Machine-learning estimates, not calculations

compound  functional  remark  work of separation [J/m²]
P6/mmm TaB2(10-11) on I-42d AgGaS2(101)  estimated r²SCAN+rVV10  this method failed a lab check: work of separation  1.3
fcc Th(111) on tetragonal HfO$_{2}$(001)  estimated r²SCAN+rVV10  this method failed a lab check: work of separation  1.68
Fm-3m PtSn2(110) on P-3m1 MgCl2(0001)  estimated r²SCAN+rVV10  this method failed a lab check: work of separation  0.22
orthorhombic ThS$_{2}$(100) on rock-salt LiI(100)  estimated r²SCAN+rVV10  -  0.37
hexagonal Pt$_{2}$Ge(11$\bar{2}$1) on cubic C(100)  estimated r²SCAN+rVV10  this method failed a lab check: work of separation  5.07
Fm-3m TiC(100) on Fm-3m Cu(110)  estimated r²SCAN+rVV10  -  2.22
Cu15Si4(110) [I-43d] grown on Rb2PtCl6(110) [Fm-3m]  estimated r²SCAN+rVV10  this method failed a lab check: work of separation  0.82
cubic ScSb(100) on stannite Cu$_{2}$CdSnTe$_{4}$(001)  estimated r²SCAN+rVV10  this method failed a lab check: work of separation  0.56
hexagonal Pt$_{2}$B(0001) on rhombohedral InF$_{3}$(01$\bar{1}$2)  estimated r²SCAN+rVV10  this method failed a lab check: work of separation  0.96
Cmcm HfSi2(021) on Fm-3m Cu(100)  estimated r²SCAN+rVV10  -  3.07
orthorhombic Hf$_{3}$AlN(001) on tetragonal Co$_{2}$B(101)  estimated r²SCAN+rVV10  -  4.31
fcc Pt(100) on WC-type MoP(0001)  estimated r²SCAN+rVV10  -  5.89